Formula & Space group & Method & E_f [eV per atom] \\
\hline
Mg3Zn3MoWO10 & R3m, #160 & ML-DFT (PBEsol) & -2.02 \\
K2Hf3Ni9As3P4 & P-6, #174 & ML-r2SCAN+rVV10 & -0.74 \\
HfNbSi2 & P-6m2, #187 & ML-r2SCAN meta-GGA & -0.62 \\
SbAsTeSe2 & R3m, #160 & ML-r2SCAN+rVV10 & -0.13 \\
Ra7Sr2O9 & Fm-3m, #225 & ML-r2SCAN+U & -2.62 \\
RaTiSiO5 & C2/c, #15 & ML-r2SCAN meta-GGA & -3.25 \\
Cu3InO6 & R-3 & ML-r2SCAN meta-GGA & -0.77 \\
FeV12Sn3O32 & P1, #1 & ML-PBE0 & -2.32 \\